Surrogate-model predictions

1. LiI (100) on an Au2O3 (010) substrate: ML-r2SCAN+rVV10 work of separation per unit area 1.5 J/m^2
2. P6/mmm TaB2(0001) on R-3m SrSn2As2(0001): ML-r2SCAN+rVV10 work of separation per unit area 1.9 J/m^2
3. Fm-3m Pt(110) on P63/mmc TlInS2(10-12): ML-r2SCAN+rVV10 (remark: this method failed a lab check: work of separation) work of separation per unit area 2.2 J/m^2
4. In (101)/Zr-terminated ZrB2 (0001) stack: ML-r2SCAN+rVV10 (remark: this method has passed no lab check, and failed one on pairs that react) interface separation energy 3 J/m^2
5. K2Se (111) on a ZnPtF6 (01-12) substrate: ML-r2SCAN+rVV10 work of separation per unit area 0.8 J/m^2
6. CdF2 (111) on a ThO2 (111) substrate: ML-r2SCAN+rVV10 work of separation per unit area 1.9 J/m^2
7. Pt2Ge (10-10) on a Ta5Si3 (110) substrate: ML-r2SCAN+rVV10 work of separation per unit area 5 J/m^2
8. Na (110)/Mo2B (101) stack: ML-r2SCAN+rVV10 (remark: this method has passed no lab check, and failed one on pairs that react) interface separation energy 1.5 J/m^2
9. Sr4P2O (110) on a Ca5P3O12F (11-20) substrate: ML-r2SCAN+rVV10 work of separation per unit area 0.9 J/m^2
10. P6/mmm ZrB2(10-11) on P42/mnm CrO2(100): ML-r2SCAN+rVV10 work of separation per unit area 2.9 J/m^2
11. YAg (110) on a ZnO (11-20) substrate: ML-r2SCAN+rVV10 (remark: this method failed a lab check: work of separation) work of separation per unit area 2.4 J/m^2
12. Lu (0001) on a Mo2GaC (10-12) substrate: ML-r2SCAN+rVV10 work of separation per unit area 3.8 J/m^2
13. Cmcm NiB(111) on I4/mmm K2MgH4(001): ML-r2SCAN+rVV10 (remark: this method failed a lab check: work of separation) work of separation per unit area 0.7 J/m^2
14. Pb (100) on an AgLaOS (001) substrate: ML-r2SCAN+rVV10 (remark: this method failed a lab check: work of separation) work of separation per unit area 1.2 J/m^2
15. Ag2GeS3 (100) on a RuGa2 (111) substrate: ML-r2SCAN+rVV10 work of separation per unit area 1.1 J/m^2
16. NbIr (100) on a SrTiO3 (100) substrate: ML-r2SCAN+rVV10 (remark: this method failed a lab check: work of separation) work of separation per unit area 2.7 J/m^2
17. Dy (10-10) on a LiGa (111) substrate: ML-r2SCAN+rVV10 work of separation per unit area 1.7 J/m^2
18. P6222 NbSi2(0001) on Pm-3m LuMg(110): ML-r2SCAN+rVV10 work of separation per unit area 2.9 J/m^2
19. SrZnF4 (101) on an orthorhombic BaTiO3 (100) substrate: ML-r2SCAN+rVV10 work of separation per unit area 1.4 J/m^2
20. Ti2N (111) on a Li (110) substrate: ML-r2SCAN+rVV10 work of separation per unit area 1.9 J/m^2
21. Cu3Au (110) on a HgCdTe2 (100) [zincblende (110)] substrate: ML-r2SCAN+rVV10 (remark: this method failed a lab check: work of separation) work of separation per unit area 1.4 J/m^2
22. B6O (01-12) on a Cu3TaS4 (110) substrate: ML-r2SCAN+rVV10 work of separation per unit area 1 J/m^2
23. P42/mnm RuO2(101) on Pm-3m LiTl(100): ML-r2SCAN+rVV10 work of separation per unit area 2.6 J/m^2
24. Nb5Te4 (110) on a BaNb4O6 (100) substrate: ML-r2SCAN+rVV10 work of separation per unit area 1.3 J/m^2
25. P4132 Ta3Al2C(100) on R-3c GaF3(01-12): ML-r2SCAN+rVV10 (remark: this method failed a lab check: work of separation) work of separation per unit area 1.8 J/m^2
26. FeNi3 (111) on a MgO2H2 (0001) substrate: ML-r2SCAN+rVV10 (remark: this method failed a lab check: work of separation) work of separation per unit area 0.5 J/m^2
27. Be(0001) on V-ended VB2(0001) (aluminium diboride structure): ML-r2SCAN+rVV10 (remark: this method has passed no lab check, and failed one on pairs that react) interface separation energy 4.8 J/m^2
28. HfRu (110) on a CaMg2Sb2 (0001) substrate: ML-r2SCAN+rVV10 (remark: this method failed a lab check: work of separation) work of separation per unit area 1.7 J/m^2
29. Ag2BaGeS4 (100) on a La2GeI2 (0001) substrate: ML-r2SCAN+rVV10 work of separation per unit area 0.2 J/m^2
30. AgMg (110)/MgB-terminated MgB2 (10−14) stack: ML-r2SCAN+rVV10 (remark: this method has passed no lab check, and failed one on pairs that react) interface separation energy 1.9 J/m^2
31. NbGe2 (10-11) on an orthorhombic BiVO4 (010) substrate: ML-r2SCAN+rVV10 (remark: this method failed a lab check: work of separation) work of separation per unit area 1.1 J/m^2
32. MgAg (110) on a ZnWO4 (110) substrate: ML-r2SCAN+rVV10 (remark: this method failed a lab check: work of separation) work of separation per unit area 1.5 J/m^2